amorphous Co86Zr14 oxide by ML-r2SCAN+rVV10 (remark: a learned potential made the glass) → elastic modulus 115 GPa
Ca2AlVO5F2 in Pnnm by ML-r²SCAN → effective hole mass 4.3 m0
Li(110) on NiSi(111) (MnP structure) by ML-r2SCAN+rVV10 (remark: this method failed a lab check) → ideal work of separation 2.34 J/m2
amorphous SiO2/HfO2 with a mixed-oxide dipole layer (75% Y, 25% Dy) by ML-r²SCAN (remark: a learned potential made the glass; this method failed a lab check; the HfO2 is largely crystalline) → V_th shift -0.390 V
ZnBeAlPN4 in Ibam by ML-DD-RSH-CAM with spin-orbit coupling → predicted electronic band gap 5.23 eV
LaScO3–La0.5Y0.5Al0.5Lu0.5O3 heterointerface, (001) orientation, at the in-plane lattice constant of KNbO3 by an ML model of a dielectric-dependent hybrid with spin–orbit coupling (remark: this method failed a lab check) → VBO (LaScO3 relative to La0.5Y0.5Al0.5Lu0.5O3) -0.19 eV
Ga2O3–Ta2O5–ZrO2–BaO glass (26.8 mol% Ga2O3, 18.1 mol% Ta2O5, 30.4 mol% ZrO2, 24.6 mol% BaO) by ML-r2SCAN+rVV10 (remark: a learned potential made the glass) → energy of formation -2.90 eV atom⁻¹
amorphous As43Ta37Al20 oxide by ML-HSE (remark: a learned potential made the glass) → predicted E_g including tail states 4.70 eV